These calculated values have been blurred a little, so none is exact

Crystal & Symmetry & System & Functional & Remark & Result \\
\hline
zinc-blende CdTe & F-43m & Te vacancy & approximate HSE06 & - & transition level above valence band (+2/0) 0.55 eV \\
rutile stannic oxide & P4$_{2}$/mnm, #136 & interstitial helium diffusion, neutral & approximate r2SCAN & - & migration barrier (along [0 0 1]) 0.09 eV \\
4H-carborundum & - & S$_\text{C}$–B$_\text{Si}$ & approximate HSE06 & - & transition level above valence band (+1/0) 3.02 eV \\
monoclinic zirconium oxide & P2$_{1}$/c, #14 & Sr$_\text{Zr}$–Ge$_\text{Zr}$ & approximate HSE06 & - & transition level above valence band (-2/-4) 4.23 eV \\
α-aluminium oxide & R-3c, #167 & Cl$_\text{O}$–Ca$_\text{Al}$ & approximate HSE06 & Ca_Al–Cl_O(-2) has rearranged away from the named sites; the host may rearrange around Ca_Al–Cl_O(-2); at or just beyond a band edge in HSE06 & transition level above valence band (0/-2) 7.92 eV \\
β-gallia & C2/m, #12 & Zr$_\text{Ga}$–Cl$_\text{O}$ & approximate HSE06 & - & binding energy (positive if they attract) (between neutral defects) -1.09 eV \\
o-hafnium dioxide & Pca2$_{1}$, #29 & Ta$_\text{Hf}$–Sc$_\text{Hf}$ & approximate HSE06 & some electrons of Sc_Hf–Ta_Hf(-4) may be the host's own; some electrons of Sc_Hf–Ta_Hf(-5) may be the host's own; Sc_Hf–Ta_Hf(-5) may not be converged & transition level above valence band (-4/-5) 5.51 eV \\
low quartz (silicon dioxide) & - & Cu$_\text{i}$–Ge$_\text{Si}$ & approximate HSE06 & - & binding energy (positive if they attract) (between neutral defects) 1.15 eV \\